Estimates, from a fitted model

Columns: ML-estimated band-gap energy [electron-volts]; ML-estimated bulk modulus [GPa]; ML-estimated high-frequency dielectric constant; ML-estimated thermal conductivity k [W/(m K)]; ML-estimated coefficient of linear thermal expansion [10⁻⁶/K]
La2Ni2Se2O3 | 0.92 84 7.3 2.66 13.8
RuSe0.196S1.764 | 1.28 183 13 12.9 7.6
LiCu3SiS4 | 2.97 79 5.9 1.47 10.8
As2Cs2Na2Se6 | 1.90 14.4 4.6 0.57 29.8
Si2Cl0.06N1.94O | 6.37 134 3.2 25.9 2.9
K3Cu4S4 | 1.79 40.5 5.5 1.16 28.8
Fe(OH)3 (iron trihydroxide) | 2.85 59 3.7 4.79 15.7
In0.96Ga0.04As | 0.44 59 12 12.1 5.2
SrGa1.7Al0.3Se4 | 2.97 37.1 5.6 1.11 14.0
BaI3.5Br0.5 (I4/mmm) | 2.14 16.3 4.7 0.408 36.0
Mg0.95Zn0.05GeN2 | 4.03 161 4.4 21.3 4.6
BaNb2V2O11 | 2.09 63 4.4 2.17 5.8
Ca2CrRuO6 | 0.69 175 7.4 3.65 10.9
YB4ClO8 (Cc, monoclinic) | 6.55 92 2.8 3.70 11.4
AgInHg2S4 | 1.10 52 7.2 0.82 4.4
Rb3LiSiS4 | 3.71 20.6 3.4 0.66 28.0
K9GdTe6 | 2.30 17.2 4.0 1.01 28.7
SiH2I2C | 3.86 10.9 3.7 2.09 26.0
HTaO3 | 4.10 152 4.9 5.2 7.6
Na2Zn(SiSe3)2 | 2.96 25.3 4.9 0.93 16.7
Cu6Se0.2PS4.8Cl | 2.18 74 6.7 0.84 13.6
YZnPS | 1.92 75 7.8 3.30 10.3
Mg3Te9Al4 | 2.55 33.3 6.6 2.11 11.2
ErTlTe2 | 0.98 33.3 9 0.94 16.5